A fitted model's guesses (not simulated directly)

We ran ML-r2SCAN+rVV10 on Ce1 Cu1 Se3 Tl1 (Cmcm) and found that its electron band mass is 29 m_e.
We ran ML-r²SCAN on F4 P4 Sr7 Zn1 (R3m) and found that its electron band mass is 0.40 m_e.
We ran ML-r²SCAN on Ag3 Cs5 Hf5 Na2 O15 (C2/c) and found that its electron band mass is 0.89 m_e.
We ran ML-r²SCAN on As2 Cl1 O10 Pr5 (C2/m) and found that its electron band mass is 1.01 m_e.
When Mg1 Sb2 Se4 (Cmc2$_{1}$) is calculated with ML-r2SCAN+rVV10, the electron band mass is 0.34 m_e.
We ran ML-r2SCAN+rVV10 on Ag1 Cl8 Cs1 In2 (R$\bar{3}$) and found that its electron band mass is 0.51 m_e.
We ran ML-r2SCAN+rVV10 on In1 P3 Te1 (P2$_{1}$/c) and found that its electron band mass is 0.49 m_e.
We ran ML-HSE on Be2 P2 Zn1 (P$\bar{4}$m2) and found that its electron band mass is 0.31 m_e.